ML-r2SCAN meta-GGA predicts that a (210)-oriented ordered Hf0.75Ti0.25GeO4 surface (P-4m2) has a γ_surf of 1.46 J m-2.
ML-r2SCAN meta-GGA gives Ca4Si2P (C2/m) an estimated bandgap of 0.00 eV.